Learned estimates of DFT results (not first-principles results).

Calculations on TlTi3Te6 (P-3m1) with ML-DFT (r2SCAN) yield a plasma energy ħω_p of 2.07 eV.
With ML-DFT (r2SCAN), we obtain for Y2CoRuZn (Imm2) a plasma energy ħω_p of 3.17 eV.
With ML-DFT (r2SCAN), we obtain for NiVMo (Imma) a plasma energy ħω_p of 3.56 eV.
Calculations on MgGa6CuRuPt (F-43m) with ML-DFT (r2SCAN) yield a plasma energy ħω_p of 4.71 eV.
Calculations on Cu10Ge3 (P6_3) with ML-DFT (r2SCAN) yield a plasma energy ħω_p of 5.01 eV.
With ML-DFT (r2SCAN), we obtain for Cr3Ni2RuRh4W (C2/m) a plasma energy ħω_p of 3.14 eV.
With ML-r²SCAN, from the Fermi surface, we obtain for Ca4Al2NiSbPd8 (Cmm2) an average unscreened plasma frequency of 3.26 eV.
Calculations on Mn2Ga6Ni18Pt9W (I4/mmm) with ML-DFT (r2SCAN) yield a plasma energy ħω_p of 3.14 eV.